Estimates, from a fitted model

Co0.4Ru0.6Si [P213] has a room-temperature ML-estimated lattice constant a of 5.271 angstroms.
Key facts about Zn$_{2}$Sr$_{3}$Te$_{4}$Se
• ML-estimated fundamental band gap: 1.74 eV
We take the ML-estimated energy of formation of SnInSe to be -0.48 eV/atom.
The ML-estimated static dielectric constant ε_s of Mn$_{2.37}$Fe$_{0.63}$O$_{4}$ equals 17.
Working with LiZnH$_{3}$C$_{3}$O$_{6}$? Remember its ML-estimated elastic stiffness c_11 is 74 gigapascals.
Input parameters for ZnSiSN4: ML-estimated formation energy = -0.16 eV/atom
In what follows, the ML-estimated lattice constant a of Ca2SiCN4 (I-4) is taken as 6.124 Å.
A: Ca9Mo6AlN19 has an ML-estimated band gap of 2.02 eV.
Hi all, just a reminder that the ML-estimated lattice thermal conductivity of GaBiAl$_{2}$ is 4.60 W/(m K).
Quick answer: CoHgSnS$_{3.8}$Se$_{0.2}$ [Imma, orthorhombic] has a room-temperature ML-estimated energy gap of 1.12 eV.
BCaSeO has an ML-estimated thermal conductivity of 5.0 W m⁻¹ K⁻¹ at room temperature.
Quick answer: LaCd$_{2.3}$Mg$_{0.7}$P$_{3}$ has a room-temperature ML-estimated fundamental band gap of 0.9 eV.